| Crystal | Symmetry | Method | Interband ε2 (2 eV) |
|---|---|---|---|
| Ni2Zn5Si | Pbam | ML-r2SCAN | 19 |
| Sr5Ag2C2 | C2/m | ML-r2SCAN+rVV10 | 9 |
| SrAl3In | I4mm | ML-r2SCAN | 32 |
| InRu2Sn | Fm-3m | ML-r2SCAN | 18 |